Estimates from a network trained on simulations for known or invented materials (not simulated directly):

ML-r2SCAN predicts that Hf7Mg12TiGa4 (P1) has a cohesive energy with spin-orbit coupling of 3.34 eV/atom.
ML-r2SCAN, against HSE06's band edges gives a zinc interstitial defect in hexagonal C3S (P6_3mc) a defect's deepest level, from the nearer band edge of 1.52 eV.
ML-r2SCAN+rVV10 gives a CuAl(001)/NbGa3(112) junction a contact potential of 0.05 eV.
ML-r2SCAN+rVV10 gives CsTlUCl6 (P-31c) a distance to the next conduction band of its spin of 0.00 eV.